Task: estimate the ML-r2SCAN with HSE06's shift result for melt-quenched amorphous Si0.71Al0.15Ti0.14Ox (remark: a learned potential made the glass; this method failed a lab check).
Answer: predicted Tauc gap 4.69 eV

Q: What does ML-r2SCAN with HSE06's shift give for amorphous S24Ge13P63 (remark: a learned potential made the glass; this method failed a lab check)?
A: The predicted Tauc gap is 1.63 eV.

Q: What does ML-r2SCAN with HSE06's shift give for melt-quenched amorphous Si0.42B0.39Zr0.19Ox (remark: a learned potential made the glass; this method failed a lab check)?
A: The predicted Tauc gap is 5.98 eV.

Q: What does ML-r2SCAN with HSE06's shift give for amorphous Pb59Ge41 oxide (remark: a learned potential made the glass; this method failed a lab check)?
A: The predicted Tauc gap is 3.45 eV.

Task: estimate the ML-r2SCAN with HSE06's shift result for melt-quenched amorphous HfTiTaOx (Hf:Ti:Ta = 79:15:6) (remark: a learned potential made the glass; this method failed a lab check).
Answer: predicted Tauc gap 4.37 eV

Q: What does ML-r2SCAN with HSE06's shift give for melt-quenched amorphous Si0.42Al0.31B0.27Ox (remark: a learned potential made the glass; this method failed a lab check)?
A: The predicted Tauc gap is 6.94 eV.

Q: What does ML-r2SCAN with HSE06's shift give for amorphous Ga68Hf32 oxide (remark: a learned potential made the glass; this method failed a lab check)?
A: The predicted Tauc gap is 4.28 eV.

Task: estimate the ML-r2SCAN with HSE06's shift result for melt-quenched amorphous In–Ge–Te–Se (8 at.% In, 19 at.% Ge, 59 at.% Te and 14 at.% Se) (remark: a learned potential made the glass; this method failed a lab check).
Answer: predicted Tauc gap 0.70 eV

Task: estimate the ML-r2SCAN with HSE06's shift result for melt-quenched amorphous Ag–Se–S (38 at.% Ag, 43 at.% Se and 19 at.% S) (remark: a learned potential made the glass; this method failed a lab check).
Answer: predicted Tauc gap 0.82 eV

Q: What does ML-r2SCAN with HSE06's shift give for amorphous Al68Si15La10Hf7 oxide (remark: a learned potential made the glass; this method failed a lab check)?
A: The predicted Tauc gap is 6.33 eV.

Task: estimate the ML-r2SCAN with HSE06's shift result for melt-quenched amorphous Nb–Mg–Te (23 at.% Nb, 21 at.% Mg and 56 at.% Te) (remark: a learned potential made the glass; this method failed a lab check).
Answer: predicted Tauc gap 1.46 eV

Q: What does ML-r2SCAN with HSE06's shift give for melt-quenched amorphous Hf0.46Si0.28Al0.16Zr0.1Ox (remark: a learned potential made the glass; this method failed a lab check)?
A: The predicted Tauc gap is 5.67 eV.

Q: What does ML-r2SCAN with HSE06's shift give for melt-quenched amorphous ZnZrOx (Zn:Zr = 81:19) (remark: a learned potential made the glass; this method failed a lab check)?
A: The predicted Tauc gap is 3.03 eV.

Q: What does ML-r2SCAN with HSE06's shift give for melt-quenched amorphous TiHfOx (Ti:Hf = 60:40) (remark: a learned potential made the glass; this method failed a lab check)?
A: The predicted Tauc gap is 4.14 eV.

Task: estimate the ML-r2SCAN with HSE06's shift result for amorphous B oxynitride with 65% N (remark: a learned potential made the glass; this method failed a lab check).
Answer: predicted Tauc gap 4.78 eV

Q: What does ML-r2SCAN with HSE06's shift give for melt-quenched amorphous B0.66Si0.22Al0.12Ox (remark: a learned potential made the glass; this method failed a lab check)?
A: The predicted Tauc gap is 7.69 eV.

Q: What does ML-r2SCAN with HSE06's shift give for melt-quenched amorphous As–Sb–Se–S (28 at.% As, 21 at.% Sb, 11 at.% Se and 40 at.% S) (remark: a learned potential made the glass; this method failed a lab check)?
A: The predicted Tauc gap is 1.54 eV.

Task: estimate the ML-r2SCAN with HSE06's shift result for amorphous Si75Zr16Nb9 oxide (remark: a learned potential made the glass; this method failed a lab check).
Answer: predicted Tauc gap 5.14 eV

Q: What does ML-r2SCAN with HSE06's shift give for melt-quenched amorphous Ge–As–Se–S (35 at.% Ge, 10 at.% As, 46 at.% Se and 9 at.% S) (remark: a learned potential made the glass; this method failed a lab check)?
A: The predicted Tauc gap is 1.31 eV.

Task: estimate the ML-r2SCAN with HSE06's shift result for melt-quenched amorphous B0.51Y0.35Ta0.14Ox (remark: a learned potential made the glass; this method failed a lab check).
Answer: predicted Tauc gap 5.39 eV

Q: What does ML-r2SCAN with HSE06's shift give for melt-quenched amorphous Pb0.53W0.26Si0.21Ox (remark: a learned potential made the glass; this method failed a lab check)?
A: The predicted Tauc gap is 3.86 eV.

Q: What does ML-r2SCAN with HSE06's shift give for melt-quenched amorphous Al-Sn-O-N (cation ratio Al:Sn = 51:49, N/(N+O) = 0.49) (remark: a learned potential made the glass; this method failed a lab check)?
A: The predicted Tauc gap is 2.56 eV.

Q: What does ML-r2SCAN with HSE06's shift give for melt-quenched amorphous Al-Si-O-N (cation ratio Al:Si = 76:24, N/(N+O) = 0.22) (remark: a learned potential made the glass; this method failed a lab check)?
A: The predicted Tauc gap is 5.19 eV.

Task: estimate the ML-r2SCAN with HSE06's shift result for melt-quenched amorphous Ge–As–Te–Se (21 at.% Ge, 27 at.% As, 48 at.% Te and 4 at.% Se) (remark: a learned potential made the glass; this method failed a lab check).
Answer: predicted Tauc gap 0.68 eV

Task: estimate the ML-r2SCAN with HSE06's shift result for amorphous Cu56Nb30La14 oxide (remark: a learned potential made the glass; this method failed a lab check).
Answer: predicted Tauc gap 3.83 eV

Q: What does ML-r2SCAN with HSE06's shift give for amorphous Te20As17Ga13Se50 (remark: a learned potential made the glass; this method failed a lab check)?
A: The predicted Tauc gap is 1.08 eV.

Task: estimate the ML-r2SCAN with HSE06's shift result for melt-quenched amorphous Zn0.48Ga0.41W0.11Ox (remark: a learned potential made the glass; this method failed a lab check).
Answer: predicted Tauc gap 3.54 eV

Task: estimate the ML-r2SCAN with HSE06's shift result for amorphous Hf31Al27Ti25Y17 oxide (remark: a learned potential made the glass; this method failed a lab check).
Answer: predicted Tauc gap 4.41 eV

Task: estimate the ML-r2SCAN with HSE06's shift result for melt-quenched amorphous Ge–As–Se (4 at.% Ge, 20 at.% As and 76 at.% Se) (remark: a learned potential made the glass; this method failed a lab check).
Answer: predicted Tauc gap 1.55 eV

Task: estimate the ML-r2SCAN with HSE06's shift result for melt-quenched amorphous Si–Se (71 at.% Si and 29 at.% Se) (remark: a learned potential made the glass; this method failed a lab check).
Answer: predicted Tauc gap 1.53 eV

Q: What does ML-r2SCAN with HSE06's shift give for melt-quenched amorphous Bi0.45Lu0.45Nb0.1Ox (remark: a learned potential made the glass; this method failed a lab check)?
A: The predicted Tauc gap is 3.51 eV.

Task: estimate the ML-r2SCAN with HSE06's shift result for amorphous In37Sn25Si22Zn16 oxide (remark: a learned potential made the glass; this method failed a lab check).
Answer: predicted Tauc gap 2.76 eV